Estimates, from a fitted model

For each compound: ML-estimated elastic constant C13 [GPa]; ML-estimated average atomic volume [Å³]; ML-estimated polycrystalline shear modulus [gigapascals]; ML-estimated melting point [K]; ML-estimated volume modulus [GPa]
Mn0.02Cd0.98H2O2 20.4 9.85 20.1 852 41
RbPrF4 36.7 16.63 25.3 1272 55
NiH2 116 5.85 60 902 140
Ce0.9La0.1 11.9 33.6 13.3 844 21
PrFe3 59 16.55 35.4 1401 90
CeIn4 43.3 26.2 24.7 1151 59
HgH 19.6 16.08 8.2 349 21
AsF3 7.3 16.48 7.0 299 9